Crystal & Symmetry & System & Functional & Unrelaxed formation energy [eV] \\
\hline
As2Se3 & R-3m & neutral As vacancy, As-rich & ML-r2SCAN+rVV10 & 1.82 \\